Rough figures, taken from calculations and perturbed at random

Formula	Space group	Case	Theory	Remark	Result
4H-silicon carbide	P63mc	C self-interstitial neighboring a Ti-on-Si substitution (C_{i}–Ti_{Si})	approximate HSE06	-	binding energy of the complex (Ti_{Si}^0 + C_{i}^+2 -> (Ti_{Si}-C_{i})^+2, positive if bound) 0.73 eV
monoclinic zirconium dioxide	-	Ta-on-Zr substitution neighboring an Al-on-Zr substitution (Ta_{Zr}–Al_{Zr})	approximate HSE06	the host may rearrange around Al_Zr–Ta_Zr(+2)	trap level Et − Ev (+2/+1) 0.29 eV
α-Al2O3	R-3c	Cl on O's site next to F on O's site	approximate HSE06	-	binding energy of the complex (Cl_{O}^+1 + F_{O}^+1 -> (Cl_{O}-F_{O})^+2, positive if bound) -0.33 eV
GaAs	F-43m	N migration by the vacancy mechanism, zinc-blende, on As's site, paired with a vacancy of As, charge -1	approximate HSE06	The lowest form's or the saddle's largest moves, in the smaller cell and then in HSE06, add up to over 0.8 Å, so HSE06's value is less sure	migration energy (Em) for three-dimensional transport 2.63 eV
α-quartz silica	-	Ga hopping between interstitial positions, singly positive	approximate HSE06	-	migration energy (Em) parallel to [0 0 1] 0.34 eV
rhombohedral LAO	R-3c	N-on-O substitution neighboring a F-on-O substitution (N_{O}–F_{O})	approximate HSE06	-	binding energy of the complex (F_{O}^+1 + N_{O}^-1 -> (F_{O}-N_{O})^0, positive if bound) 0.06 eV
wurtzite GaN	P63mc	P on N's site next to interstitial Be	approximate HSE06	the host may rearrange around P_N–Be_i(0)	trap level Et − Ev (+2/0) 2.59 eV
monoclinic HfO2	P21/c	S on O's site next to Sn on Hf's site	approximate HSE06	a level of S_O–Sn_Hf may be missing	binding energy of the complex (S_{O}^0 + Sn_{Hf}^0 -> (S_{O}-Sn_{Hf})^0, positive if bound) 0.96 eV
2H-aluminum nitride	-	N self-interstitial neighboring a Ge-on-Al substitution (N_{i}–Ge_{Al})	approximate HSE06	-	binding energy of the complex (Ge_{Al}^+1 + N_{i}^+1 -> (Ge_{Al}-N_{i})^+2, positive if bound) -0.8 eV
zincblende indium phosphide	-	Zn-on-In substitution neighboring a Be-on-In substitution (Zn_{In}–Be_{In})	approximate HSE06	the host may rearrange around Be_In–Zn_In(0)	trap level Et − Ev (0/-2) -0.13 eV
monoclinic gallium(III) oxide	-	Zn-on-Ga substitution neighboring a Si-on-Ga substitution (Zn_{Ga}–Si_{Ga})	approximate HSE06	-	binding energy of the complex (Fermi level at the conduction band minimum, positive if bound) 0.55 eV
rutile titanium dioxide	-	H interstitial neighboring the O vacancy (H_{i}–V_{O})	approximate HSE06	sensitive to the host's soft mode; the atom fills the vacancy	binding energy of the complex (neutral pair from neutral constituents, positive if bound) 0.48 eV
HZO	Pc	O vacancy neighboring a F-on-O substitution (V_{O}–F_{O}), an ordered alloy	approximate HSE06	-	binding energy of the complex (neutral pair from neutral constituents, positive if bound) 0.53 eV
sinoite (disilicon dinitride oxide)	-	H interstitial neighboring an Al-on-Si substitution (H_{i}–Al_{Si})	approximate HSE06	-	binding energy of the complex (Al_{Si}^0 + H_{i}^+1 -> (Al_{Si}-H_{i})^+1, positive if bound) 0.7 eV
hexagonal La2O3	P-3m1	vacancy of La next to a vacancy of O	approximate HSE06	v_La–v_O(-5) may not be converged	binding energy of the complex (V_{La}^-3 + V_{O}^-2 -> (V_{La}-V_{O})^-5, positive if bound) -0.64 eV
diamond cubic silicon	Fd-3m	Na interstitial neighboring C at a substitutional site (Na_{i}–C_{Si})	approximate HSE06	-	binding energy of the complex (Fermi level in the middle of the gap, positive if bound) -0.55 eV
IGZO	P2/m	Si-on-Ga substitution neighboring a Si-on-Ga substitution (Si_{Ga}–Si_{Ga}), an ordered alloy	approximate HSE06	-	binding energy of the complex (Fermi level in the middle of the gap, positive if bound) -0.06 eV
zincblende gallium antimonide	-	Sb vacancy neighboring a Te-on-Sb substitution (V_{Sb}–Te_{Sb})	approximate HSE06	Te_Sb–v_Sb(0) can rearrange into a lower defect; the host may rearrange around Te_Sb–v_Sb(0); Te_Sb–v_Sb can rearrange into a lower defect; v_Sb can rearrange into a lower defect	binding energy of the complex (neutral pair from neutral constituents, positive if bound) 1.3 eV
zircon-type ZrSiO4	-	Co hopping between interstitial positions, triply positive	approximate r2SCAN	At the highest saddle the closed shell isn't the lowest electronic state; If the spin changes on the way, to 4 unpaired electrons, the barrier in r2SCAN could be as low as 1.07 eV; If the spin changes on the way, to 4 unpaired electrons, the barrier in HSE06 could be as low as 0.86 eV; If the spin changes on the way, to 2 unpaired electrons, the barrier in r2SCAN in the smaller cell could be as low as 1.23 eV	migration energy (Em) parallel to [0 0 1] 2 eV
cubic Y2O3	Ia-3	Ca on Y's site	approximate HSE06	-	trap depth Ec − Et (0/-1) 4.71 eV
tetragonal germania	-	O vacancy neighboring a N-on-O substitution (V_{O}–N_{O})	approximate HSE06	-	trap level Et − Ev (+1/-1) 3.7 eV
hexagonal boron nitride	-	Sn hopping between interstitial positions, doubly positive	approximate HSE06	-	migration energy in the (0 0 1) plane 0.56 eV
cubic scandia	Ia-3	Sc vacancy (V_{Sc})	approximate HSE06	-	trap level Et − Ev (0/-3) 1.43 eV
diamond (carbon)	-	H interstitial neighboring Ge at a substitutional site (H_{i}–Ge_{C})	approximate HSE06	Ge_C–H_i(0) is lower with its parts further apart	trap level Et − Ev (+1/0) 2.17 eV